Approximate values from a learned model (not simulated directly)

[ML-r²SCAN+U] K2Co(SeO3)2 (space group C2/m, No. 12): m*h,∥c = 12.5 m_e
[ML-DFT (r2SCAN)] Y5In3O (space group I4/mcm): −ε′/ε″ (633 nm) = 0.28